Throughout this document, values are a machine-learned model's estimates of what the named functional would produce, not calculations or measurements. Some random noise has been added.

If surrogate HSE06 is used for As on O's site next to Bi on O's site in HfZrO4 (Pc, an ordered alloy), the resulting binding energy (positive if they attract) (between neutral defects) is 2.24 eV.
Surrogate HSE06 predicts the complex binding energy for neutral pair from neutral constituents (positive means attraction) for Pt_Ge–H_Ge in Ge to be 1.5 eV.
The entry for the complex formed by Ru at the Ge position and Cd at the Ge position in zinc blende Si0.5Ge0.5 (F-43m, an ordered alloy) records the surrogate HSE06 binding energy (positive if they attract) (between neutral defects) as 0.5 eV.
Surrogate HSE06 puts the binding energy (positive if they attract) (between neutral defects) for barium at a substitutional site neighboring carbon at a substitutional site (BaSi–CSi) in diamond cubic silicon (No. 227) at about 1.7 eV.
For a nearest-neighbor Bi_{Si}–As_{Si} pair in β-Si3N4, we find the surrogate HSE06 complex binding energy (neutral pair from neutral constituents, positive = bound) to be 1.52 eV.
When a vacant site bordered by one Zn in substitutional positions in diamond cubic Si (Fd-3m) after capturing one Au atom in an interstitial position (remark: all defects neutral) is treated with surrogate HSE06, the stepwise interstitial binding energy is 5.16 eV.
For the segregation energy per dopant atom of the gadolinium disilicide (ThSi2 type)/silicon(001) interface with a substitutional Be atom (remark: an idealized interface), surrogate r²SCAN yields -1.8 eV.
Note on Al on Si's site next to Ti on Si's site in diamond cubic Si (Fd-3m): binding energy Eb (energy released on pairing) for neutral defects with surrogate HSE06 is 0.2 eV.
Note on tin (white tin) on germanium(001) with Cr at an interstitial site at the interface (remark: an idealized interface): dopant segregation energy (best interface site relative to the semiconductor interior, negative if the interface is preferred) with surrogate r²SCAN is -2.1 eV.
Within the surrogate HSE06 approximation, the binding energy of the complex (neutral defects, positive = bound) for Bi on Ge's site next to interstitial Co in zinc-blende SiGe (F-43m, an ordered alloy) takes the value 0.5 eV.
Modelling dirhodium phosphide on SiGe(110) with an extra Na atom between lattice sites at the interface (remark: an idealized interface) with surrogate r²SCAN, one finds that the bulk-to-interface transfer energy (dopant energy at the best interface site minus that in the semiconductor) is -1.1 eV.
